* KTlO2 (R-3m, No. 166), interstitial hydrogen (H_i): ML-DFT-HSE06 (remark: further charges may be stable) transition level above valence band (+1/0) 2.08 eV